- Y(GaCl4)3 [Fm-3c]: ML-DFT (r2SCAN) electronic permittivity 2.66
- MgSc<sub>4</sub>Se<sub>3</sub> [P2/c, #13]: ML-hybrid DFT (HSE06) estimated band gap 0.00 eV